Estimated by a model fitted to DFT

BaMoO3 (111) on cubic C (111)
functional: estimated r²SCAN+rVV10
remark: this method failed a lab check: work of separation
work of separation: 3.72 J/m²

Ca3SiO (001) on CaF2 (110)
functional: estimated r²SCAN+rVV10
work of separation: 1.26 J/m²

P-6m2 MoP(10-11) on Pnma BaCeO3(001)
functional: estimated r²SCAN+rVV10
remark: this method failed a lab check: work of separation
work of separation: 1.88 J/m²

Sn(100) on TiAl-ended Ti3AlC(001) (antiperovskite structure)
functional: estimated r²SCAN+rVV10
remark: this method has passed no lab check, and failed one on pairs that react
work of separation: 2.12 J/m²

Pb (001)–SiC (10−10) (4H type) interface
functional: estimated r²SCAN+rVV10
remark: this method failed its lab check
work of separation: 1.71 J/m²

La2O2Se (0001) on PbS (111)
functional: estimated r²SCAN+rVV10
work of separation: 0.48 J/m²

P63/mmc Hf(0001) on Fm-3m SrS(100)
functional: estimated r²SCAN+rVV10
remark: this method failed a lab check: work of separation
work of separation: 1.11 J/m²

P63/m Ti3Se4(10-10) on P-3m1 ZrTe2(0001)
functional: estimated r²SCAN+rVV10
work of separation: 0.89 J/m²

Al (100) on TmMg (100)
functional: estimated r²SCAN+rVV10
work of separation: 2.48 J/m²

LuMg (100) on Nb3Te (111)
functional: estimated r²SCAN+rVV10
work of separation: 3.1 J/m²

Cu2GeTe3 (121) on SnSe (100) [Pnma]
functional: estimated r²SCAN+rVV10
remark: this method failed a lab check: work of separation
work of separation: 0.34 J/m²

TaNi2 (001) on Yb (111)
functional: estimated r²SCAN+rVV10
work of separation: 3.26 J/m²